Estimates for ideal, clean interfaces

With surrogate r2SCAN+rVV10, we obtain for Pbcn FeAl3Si2(001) on P42/ncm AuI(001) (remark: this method failed a lab check: work of separation) a separation work of 0.6 J/m2.